Machine-learning estimates, not calculations

- fluorite CaF2, O-on-F substitution with the Mn_i defect as its nearest neighbour: surrogate HSE06 energy lowering upon pairing, O_F(-1) + Mn_i(0) → O_F–Mn_i(-1) 0.34 eV